ML estimates for real and hypothetical materials

Within ML-r2SCAN, CaNbSi2O7 [C2, #5] (calculated at 300 K) is found to have a lattice contribution to thermal conductivity in the isotopically pure limit of 4 W m⁻¹ K⁻¹. YWN3 [Ama2] (at 300 K) was studied in ML-r2SCAN, where its lattice contribution to thermal conductivity in the isotopically pure limit equals 6 W m⁻¹ K⁻¹. Sr3Gd4Al2ZnS13 [F-43m, #216] was studied in ML-r2SCAN, where its average lattice thermal conductivity κL at 300 K without isotope scattering (Boltzmann transport equation, r2SCAN) equals 1.3 W m⁻¹ K⁻¹. Within ML-r2SCAN, Y2Se2(ZrSe3) [Cmcm, #63] (calculated at 300 K) is found to have a lattice contribution to thermal conductivity in the isotopically pure limit of 2.7 W m⁻¹ K⁻¹. ordered Hg0.25Cd0.75S [P-43m, #215] was studied in ML-r²SCAN+rVV10, where its average lattice thermal conductivity κL at 300 K without isotope scattering (Boltzmann transport equation, r2SCAN) equals 1.9 W m⁻¹ K⁻¹. Al3TlP2I4Cl2 [I-42d] (at 300 K) was studied in ML-r²SCAN+rVV10, where its lattice contribution to thermal conductivity in the isotopically pure limit equals 0.5 W m⁻¹ K⁻¹. MgZnTeSe [P3m1, #156] was studied in ML-r²SCAN+rVV10, where its average lattice thermal conductivity κL at 300 K without isotope scattering (Boltzmann transport equation, r2SCAN) equals 14 W m⁻¹ K⁻¹. Within ML-r2SCAN, KSnO(PO4) [Pna21] (at 300 K) is found to have a lattice contribution to thermal conductivity in the isotopically pure limit of 1.5 W m⁻¹ K⁻¹.